Rough figures, taken from calculations and perturbed at random

At the approximate HSE06 level, migration of interstitial cobalt in Al2O3 [R-3c] (corundum, charge +1, unpaired electrons: 2) shows a kinetic barrier to long-range diffusion (within the (0 0 1) plane) of 2.97 eV.